Cs<sub>2</sub>ZnS<sub>2</sub> (Ibam) by ML-r²SCAN+rVV10 => valence-band hole effective mass 2.89 m_0